ML estimates for materials that may not exist (not calculations):

## monoclinic SnTeO4 in P2_1
ML-r2SCAN+rVV10 results
remark: without LO-TO splitting
highest optical phonon frequency at Γ: 768 cm⁻¹

## trigonal Li7NpTlInW2O14 in P-3m1
ML-DFT-r2SCAN results
hole eff. mass: 10.6 mₑ

## I4_1/amd YSi2(001) contact on P4_2/mnm ZnSb2O6(100)
ML-r2SCAN+rVV10 with HSE06 band edges results
remark: this method failed a lab check
n-type Schottky barrier: -0.52 eV

## 1L PtSe2 contacted by VN(100)
ML-r2SCAN+rVV10 results
work per unit area to rigidly separate the interface: 0.81 J/m²

## Fm-3m LaP(100) on Pnma YCuS2(001)
ML-r2SCAN+rVV10 results
remark: this method failed a lab check
interfacial work of separation: 0.67 J/m²

## 1L WSe2 contacted by MoSi2(110)
ML-r2SCAN+rVV10 with HSE06 band edges results
remark: this method failed a lab check
n-type Schottky barrier: 0.58 eV

## Pnnm Pd2B(010) on R-3m RbSmS2(0001)
ML-r2SCAN+rVV10 with HSE06 band edges results
remark: this method failed a lab check; 4f levels left out
n-type Schottky barrier: 2.78 eV

## orthorhombic MgRhGe in Pnma, (2 0 1) surface plane
ML-DFT-r2SCAN results
workfunction: 4.02 eV

## P2_13 RhSi(100) on Fm-3m NiSi2(110)
ML-r2SCAN+rVV10 results
remark: this method failed a lab check
interfacial work of separation: 2.28 J/m²

## cubic Mg4As6N12S in I-43m
ML-DFT-r2SCAN results
static dielectric constant ε_0: 7.9

## KBC4P4 in Aea2
ML-DFT-HSE06 results
estimated electronic band gap: 2.37 eV

## Ni0.72Ga0.19Al0.09 metallic glass
ML-r2SCAN+rVV10 results
remark: a learned potential made the glass
density (d): 8.19 g/cc

## monoclinic K2Li3Zn3Cd2Sb5 in C2/m, T = 300 K
ML-r2SCAN+rVV10 results
κ_L (isotopically pure): 1.10 W/m·K

## P6/mmm TaB2(10-11) contact on Fm-3m Li3Sb(110), lattice match 3
ML-r2SCAN+rVV10 with HSE06 band edges results
remark: this method failed a lab check
n-type Schottky barrier: 0.43 eV

## monoclinic Hf12V3Te2S12 in C2/m
ML-r2SCAN+rVV10 results
bare plasma frequency ω_pl: 1.91 eV

## tetragonal MgCdSi2P4 in I-4, substitutional N impurity at the Si site (N_Si)
ML-DFT-HSE06 results
remark: further charges may be stable
(0/+) CTL above the VBM: 1.24 eV

## BaY2S4 in P-4m2
ML-r2SCAN+rVV10 results
formation energy: -2.45 eV per atom

## Sr5Ag12ZnTe12 in P-31m
ML-HSEsol results
estimated electronic band gap: 1.15 eV

## CdGa2SiP4 in I-4
ML-DFT-r2SCAN results
static dielectric constant ε_0: 11.9

## amorphous hafnium lanthanum zirconium aluminum oxynitride (La/(Hf+La+Zr+Al) = 0.24, Zr/(Hf+La+Zr+Al) = 0.19, Al/(Hf+La+Zr+Al) = 0.06, N/(N+O) = 0.07)
ML-r2SCAN with HSE06's shift results
remark: a learned potential made the glass; this method failed a lab check
estimated Tauc gap: 4.38 eV

## monoclinic Y2NiTeSi4 in C2
ML-DFT-r2SCAN results
estimated electronic band gap: 0.00 eV

## monoclinic Pr2BC2 in C2/m, (0 1 3) surface plane
ML-DFT-r2SCAN results
workfunction: 2.71 eV

## orthorhombic BaGa8Sb2As2P12 in Pmn2_1, substitutional Ni impurity at the P site (Ni_P)
ML-r2SCAN+rVV10 with HSE06 band edges results
remark: further charges may be stable
(-/0) CTL above the VBM: 0.40 eV

## trigonal Rb3Au3As2 in P31m
ML-r2SCAN+rVV10 results
remark: without LO-TO splitting
highest optical phonon frequency at Γ: 226 cm⁻¹